Source of all values: a machine-learned model estimating the named method's output, not calculations or measurements. Some random noise has been added.

Next is the Rh(001)/SiO$_2$(0001) (quartz type) interface after the addition of 1.3e15 atoms/cm² of S (remark: not checked against measurements), where ML-predicted r2SCAN puts the relaxed separation energy per unit area at 0.0 J m⁻².
ML-predicted r2SCAN | an overlayer of Pb(111) on Hf-terminated aluminium diboride-structured HfB$_2$(0001) with an amount of Cl equivalent to 0.57 ML at the buried interface (remark: not checked against measurements) | work of adhesion (energy per area to part the interface into relaxed surfaces, leaving the impurity where the energy is lower) | about 0.5 J m⁻²
Modelling Mo(110) deposited over a sheet density of 3.5e14 F atoms per cm² on Fe2P-structured Pd$_2$Si(10$\bar{1}$1) (remark: not checked against measurements) with ML-predicted r2SCAN, one finds that the interfacial work of separation (both surfaces relaxed, impurity retained by the one that binds it more strongly) is about 1.9 J m⁻².
At the ML-predicted r2SCAN level, the relaxed separation work (lower of the values for leaving the impurity on the film or on the substrate) for the Os(0001)/Pt-terminated delafossite-structured PtCoO$_2$(0001) interface with O at 10.4 atoms per nm² (remark: not checked against measurements) is 2.4 J m⁻².
Applied to the TiN(001)/fluorite-structured SrF$_2$(110) interface with N at 4.3 atoms per nm² (remark: not checked against measurements), ML-predicted r2SCAN gives the work of separation as about 0.2 J m⁻².
Based on ML-predicted r2SCAN, the relaxed work of separation for anti-CdI2-structured Ta$_2$C(01$\bar{1}$2) covered first with 5.5e14 P atoms per square centimetre and then with Pd(111) (remark: not checked against measurements) is estimated at about 3.2 J m⁻².
In the ML-predicted r2SCAN+rVV10 description of Ta(110)/fluorite-structured SrF$_2$(111) with 4.3e14 atoms/cm² of C between film and substrate (remark: this method failed a lab check: a work of adhesion's change between two substrates), the relaxed separation energy per unit area is 0.8 J m⁻².
The table lists the ML-predicted r2SCAN interfacial work of separation for Ca(001) on Hf-terminated aluminium diboride-structured HfB$_2$(0001) with H at 3.2 atoms per nm² trapped beneath the film (remark: not checked against measurements) as 1.9 J m⁻².
The ML-predicted r2SCAN+rVV10 number for the impurity-modified work of separation of the Pb(001)-on-calcium hexaboride-structured LaB$_6$(111) interface carrying F at an areal density of 10.1 nm^-2 (remark: this method has passed no lab check, and failed one on pairs that react) is 0.5 J m⁻².
Within ML-predicted r2SCAN+rVV10, the relaxed work of separation for the W(110)/matlockite-structured LaOBr(001) boundary decorated with Zr at a coverage of 0.42 ML (remark: this method failed a lab check: a work of adhesion's change between two substrates) comes to 0.7 J m⁻².
As for aluminium diboride-structured MgB$_2$(10$\bar{1}$1) coated with Tl(0001), with an amount of P equivalent to 0.38 ML at the boundary (remark: not checked against measurements), the relaxed film-substrate work of separation with ML-predicted r2SCAN comes out at about 0.76 J m⁻².
